ML estimates for materials that may not exist (not first-principles results)

[ML-r2SCAN+rVV10] non-crystalline 39.5In2O3-45SnO2-15.5Ga2O3 (mol%) (remark: a learned potential made the glass): Young's modulus of elasticity = 116 GPa
[ML-r2SCAN+rVV10] non-crystalline LaO0.475N0.683 (remark: a learned potential made the glass): Young's modulus of elasticity = 61 GPa
[ML-r2SCAN+rVV10] non-crystalline 84CaO-16GeO2 (mol%) (remark: a learned potential made the glass): Young's modulus of elasticity = 71 GPa
[ML-r2SCAN+rVV10] amorphous B54Si38O8 at 2.482 g/cm³ (remark: a learned potential made the glass): Young's modulus of elasticity = 184 GPa
[ML-r2SCAN+rVV10] amorphous La41Al41Ba18 oxide (remark: a learned potential made the glass): Young's modulus of elasticity = 74 GPa
[ML-r2SCAN+rVV10] amorphous Si44Y21Mg18B17 oxynitride with 37% N (remark: a learned potential made the glass): Young's modulus of elasticity = 115 GPa
[ML-r2SCAN+rVV10] non-crystalline 74Al2O3-19La2O3-7B2O3 (mol%) (remark: a learned potential made the glass): Young's modulus of elasticity = 115 GPa
[ML-r2SCAN+rVV10] amorphous As83Al12Y5 oxide (remark: a learned potential made the glass): Young's modulus of elasticity = 49.5 GPa